Surrogate-model predictions

According to surrogate HSE06, Cdᵢ migration in C (Fd3̄m, No. 227) (diamond-cubic, q=+2) has a migration barrier of 2.34 eV. According to ML-estimated r²SCAN, Hfᵢ migration in GaP (q=+1) has a migration barrier of 1.91 eV. According to ML-HSE06, Hfᵢ migration in SiC (P6₃mc, No. 186) (4H, q=+2) has a migration barrier of 2.25 eV. At the ML-estimated r²SCAN level, diffusion of silicon-site zinc via silicon vacancies in TiSi₂ (Fddd, No. 70) (C54) shows a migration barrier of 1.02 eV. At the estimated r²SCAN level, Ta migration by the vacancy mechanism in GaAs (F-43m) (zinc-blende, on Ga's site, paired with a vacancy of Ga, charge -2) shows a migration barrier of 2.04 eV. At the surrogate r²SCAN level, Nbᵢ migration in Si (q=+1) shows a migration barrier of 2.02 eV. According to ML-predicted HSE06, Oᵢ migration in GaSb (q=-2) has a migration barrier of 1.53 eV. According to ML-predicted r²SCAN, Gaᵢ migration in GeO₂ (P4₂/mnm, No. 136) (rutile, q=+1) has a migration barrier of 0.51 eV. At the surrogate r²SCAN level, Geᵢ migration in SiO₂ (P3₂21, No. 154) (α-quartz, q=-2) shows a migration barrier of 1.07 eV.